Estimated by a model fitted to DFT

compound; symmetry; case; functional; result
HfSiO4; I41/amd; Re on Si's site next to Zr on Si's site; ML-HSE06; binding energy of the complex (positive = bound) for (Re(Si)–Zr(Si))^{-} from Re(Si)^{-} + Zr(Si)^{0} 0.39 eV
gallium nitride; -; K(i)-C(Ga) associate; estimated HSE06; binding energy of the complex (positive = bound) for (C(Ga)–K(i))^{0} from C(Ga)^{+} + K(i)^{+} + 2 e⁻ 1.05 eV